Surrogate-model predictions for known or invented materials (not first-principles results).

ML-r2SCAN+rVV10 with HSE06 band edges run on P4/nmm neodymium oxybromide (001) contacted by P6/mmm niobium diboride (11-20) (remark: this method failed a lab check; 4f levels left out) finished: electron barrier height = 1.43 eV